Compound & Symmetry & Functional & Result \\
\hline
hexagonal Ba(OH)Cl & P63mc, No. 186 & ML-DFT-r2SCAN & r2SCAN-calculated ε_inf 2.73 \\
monoclinic MgHfNb2S8 & C2/c, No. 15 & ML-DFT-HSE06 & high-frequency relative permittivity 8.1 \\
triclinic Ti7V17O56 & P-1, No. 2 & ML-r2SCAN+U and HSE06 & high-frequency relative permittivity 4.65 \\
BaAg2Se2 & P-3m1 & ML-DFT-r2SCAN & r2SCAN-calculated ε_inf 7.22 \\
rhombohedral Bi6GeTe10 & R-3m, No. 166 & ML-r2SCAN and r2SCAN+rVV10 & high-frequency relative permittivity 27.1 \\
triclinic Y4CSe3O6 & P-1, No. 2 & ML-DFT-r2SCAN & r2SCAN-calculated ε_inf 5.31 \\
NaSi2P3 & Cmc21 & ML-DFT-HSE06 & high-frequency relative permittivity 7.78 \\
orthorhombic MgGe2F6 & Pmn21, No. 31 & ML-DFT-r2SCAN & r2SCAN-calculated ε_inf 2.46 \\